Crystal & Symmetry & Theory & Ratio of bulk modulus to shear modulus \\
\hline
Fe2Mg3Pt3 & Pmmm & ML-DFT (r2SCAN) & 2.56 \\
Cu$_{2}$Gd$_{2}$Sb$_{5}$TiY & I4/mmm, no. 139 & ML-DFT (r2SCAN) & 1.93 \\
CrPtRhTi & Pmmm, no. 47 & ML-DFT (r2SCAN) & 2.08 \\
Ba$_{3}$GaSb & C2/m, no. 12 & ML-r2SCAN+rVV10 & 2.04 \\
Cu$_{4}$ScTh & F$\bar{4}$3m, no. 216 & ML-DFT (r2SCAN) & 2.81 \\
C$_{12}$H$_{16}$BaN$_{2}$O$_{8}$ & P$\bar{1}$, no. 2 & ML-r2SCAN+rVV10 & 2.40 \\
Bi$_{4}$TeY$_{5}$ & I4/m, no. 87 & ML-r2SCAN+rVV10 & 1.60 \\
Ag2ZrTeO6 & P63 & ML-DFT (r2SCAN) & 3.24 \\
GaNi$_{4}$Sc$_{8}$TbV & R$\bar{3}$m, no. 166 & ML-DFT (r2SCAN) & 2.04 \\
Sr2InGeN & P4/mmm & ML-DFT (r2SCAN) & 1.42 \\
AuIn$_{3}$Mg$_{6}$Y$_{2}$ & I$\bar{4}$3m, no. 217 & ML-DFT (r2SCAN) & 2.17 \\
Mo3Te5 & Cm & ML-r2SCAN+rVV10 & 1.70 \\
Mg$_{2}$N$_{3}$W & P$\bar{1}$, no. 2 & ML-DFT (r2SCAN) & 1.73 \\
NiPd$_{5}$Sc$_{6}$ & Cmmm, no. 65 & ML-DFT (r2SCAN) & 2.96 \\
S$_{2}$Se$_{4}$TeV$_{2}$ & C2/m, no. 12 & ML-r2SCAN+rVV10 & 1.77 \\
SrCa2SbAs & P4mm & ML-r2SCAN+rVV10 & 2.66 \\
CaCu$_{2}$Y$_{4}$ & R$\bar{3}$m, no. 166 & ML-DFT (r2SCAN) & 2.14 \\
Cs$_{3}$O$_{8}$S$_{2}$Tl & P$\bar{3}$m1, no. 164 & ML-DFT (r2SCAN) & 2.35 \\
Co$_{10}$Hf$_{9}$Lu$_{6}$Pd$_{15}$ & P6$_{3}$/mcm, no. 193 & ML-DFT (r2SCAN) & 2.52 \\
L21 AlMnRh$_{2}$ & - & ML-DFT (r2SCAN) & 2.04 \\
CsNb$_{4}$S$_{8}$ & F$\bar{4}$3m, no. 216 & ML-DFT (r2SCAN) & 1.95 \\
C$_{9}$N$_{4}$Si$_{3}$Ti$_{16}$ & P2/m, no. 10 & ML-DFT (r2SCAN) & 1.38 \\
In$_{5}$Mg$_{3}$Rh$_{4}$Sc$_{12}$ & Cm, no. 8 & ML-DFT (r2SCAN) & 2.17 \\
HfRhSc & P4/nmm, no. 129 & ML-DFT (r2SCAN) & 2.34 \\
Cr2RhSi & P-6m2 & ML-DFT (r2SCAN) & 1.69 \\
AsBa$_{4}$Pt & I4/mcm, no. 140 & ML-DFT (r2SCAN) & 2.61 \\
BaSiBi2 & R-3m & ML-r2SCAN+rVV10 & 2.48 \\
BiSb & C2/m, no. 12 & ML-r2SCAN+rVV10 & 1.89 \\
Ga$_{4}$PdSi & Pmma, no. 51 & ML-DFT (r2SCAN) & 2.68 \\
Al$_{4}$Ca$_{2}$CuPt$_{3}$ & P$\bar{4}$m2, no. 115 & ML-DFT (r2SCAN) & 4.67 \\
Zr2Si2TeS & P4mm & ML-DFT (r2SCAN) & 1.240 \\
Sc3Nb2TiN6 & C2/m & ML-DFT (r2SCAN) & 1.47 \\